Estimated by a model fitted to DFT

{"compound": "RbErS2(10-14) [R-3m] with an Ag(100) [Fm-3m] overlayer", "method": "ML-r²SCAN+rVV10", "remark": "this method failed a lab check: work of separation", "work per unit area to separate the interface into two free surfaces [J m⁻²]": 0.8}
{"compound": "Imm2 Cu2GeTe3(101) on Im-3m V(110)", "method": "ML-r²SCAN+rVV10", "work per unit area to separate the interface into two free surfaces [J m⁻²]": 2.8}
{"compound": "Bi2OS2(001) [P4/nmm] with a HoAs(100) [Fm-3m] overlayer", "method": "ML-r²SCAN+rVV10", "remark": "this method failed a lab check: work of separation", "work per unit area to separate the interface into two free surfaces [J m⁻²]": 1}
{"compound": "AgMg(110) on LaScO3(010) (orthorhombic perovskite structure)", "method": "ML-r²SCAN+rVV10", "remark": "this method failed a lab check: a work of adhesion's change between two substrates", "reversible work per unit area to separate the interface into two free surfaces [J m⁻²]": 1.5}
{"compound": "F-43m AgI(110) on Pa-3 PtP2(110)", "method": "ML-r²SCAN+rVV10", "work per unit area to separate the interface into two free surfaces [J m⁻²]": 0.7}
{"compound": "ScB12(110) [Fm-3m] with a CoPt(100) [P4/mmm] overlayer", "method": "ML-r²SCAN+rVV10", "work per unit area to separate the interface into two free surfaces [J m⁻²]": 4.8}
{"compound": "F-43m TbNiSb(110) on P42/mnm MgSb2O6(001)", "method": "ML-r²SCAN+rVV10", "work per unit area to separate the interface into two free surfaces [J m⁻²]": 3.3}
{"compound": "P42/mnm Ti2N(111) on I4/mmm Pa(110)", "method": "ML-r²SCAN+rVV10", "work per unit area to separate the interface into two free surfaces [J m⁻²]": 3.7}
{"compound": "Pm-3n Mo3Si(110) on Pm-3m YZn(110)", "method": "ML-r²SCAN+rVV10", "work per unit area to separate the interface into two free surfaces [J m⁻²]": 3.7}
{"compound": "P-3m1 Zr5Te6(11-20) on Im-3m Li(110)", "method": "ML-r²SCAN+rVV10", "work per unit area to separate the interface into two free surfaces [J m⁻²]": 1.4}
{"compound": "LaCuO2(01-12) [R-3m] with a SrH2(001) [Pnma] overlayer", "method": "ML-r²SCAN+rVV10", "work per unit area to separate the interface into two free surfaces [J m⁻²]": 1.1}
{"compound": "Fm-3m TaN(100) on Pmna PdP2O6(010)", "method": "ML-r²SCAN+rVV10", "remark": "this method failed a lab check: work of separation", "work per unit area to separate the interface into two free surfaces [J m⁻²]": 1.6}
{"compound": "PtSi(100) [Pnma] with a LaPb3(100) [Pm-3m] overlayer", "method": "ML-r²SCAN+rVV10", "work per unit area to separate the interface into two free surfaces [J m⁻²]": 2.3}
{"compound": "Ag(100) [Fm-3m] with a Ti(10-10) [P63/mmc] overlayer", "method": "ML-r²SCAN+rVV10", "work per unit area to separate the interface into two free surfaces [J m⁻²]": 3}
{"compound": "CaCd2As2(0001) [P-3m1] with a GaSb(111)B [F-43m] overlayer", "method": "ML-r²SCAN+rVV10", "work per unit area to separate the interface into two free surfaces [J m⁻²]": 0.9}
{"compound": "TiAl(101) on PtCoO2(11−20) (delafossite structure)", "method": "ML-r²SCAN+rVV10", "remark": "this method has passed no lab check, and failed one on pairs that react", "reversible work per unit area to separate the interface into two free surfaces [J m⁻²]": 4}
{"compound": "Pm-3m ErMg(110) on Fd-3m Ca2Nb2O7(110)", "method": "ML-r²SCAN+rVV10", "remark": "this method failed a lab check: work of separation", "work per unit area to separate the interface into two free surfaces [J m⁻²]": 2.1}
{"compound": "La2Pd2O5(110) [P42/m] with a Ba2MgWO6(111) [Fm-3m] overlayer", "method": "ML-r²SCAN+rVV10", "work per unit area to separate the interface into two free surfaces [J m⁻²]": 2.1}
{"compound": "Im-3m Cs(110) on P-3m1 Li2CeP2(10-11)", "method": "ML-r²SCAN+rVV10", "remark": "this method failed a lab check: work of separation", "work per unit area to separate the interface into two free surfaces [J m⁻²]": 0.6}
{"compound": "Pm-3m SrTiO3(100) on I-4 ZnGa2Se4(001)", "method": "ML-r²SCAN+rVV10", "work per unit area to separate the interface into two free surfaces [J m⁻²]": 1.2}
{"compound": "YCuO2(10-10) [P63/mmc] with a Cd(0001) [P63/mmc] overlayer", "method": "ML-r²SCAN+rVV10", "remark": "this method failed a lab check: work of separation", "work per unit area to separate the interface into two free surfaces [J m⁻²]": 0.7}
{"compound": "TmAu(100) [Pm-3m] with a LuPd(100) [Pm-3m] overlayer", "method": "ML-r²SCAN+rVV10", "work per unit area to separate the interface into two free surfaces [J m⁻²]": 3.7}
{"compound": "SrMg2Bi2(0001) [P-3m1] with a VP(10-10) [P63/mmc] overlayer", "method": "ML-r²SCAN+rVV10", "remark": "this method failed a lab check: work of separation", "work per unit area to separate the interface into two free surfaces [J m⁻²]": 0.8}
{"compound": "BiPO4(0001) [P3121] with a Fe(110) [Im-3m] overlayer", "method": "ML-r²SCAN+rVV10", "remark": "this method failed a lab check: work of separation", "work per unit area to separate the interface into two free surfaces [J m⁻²]": 1.3}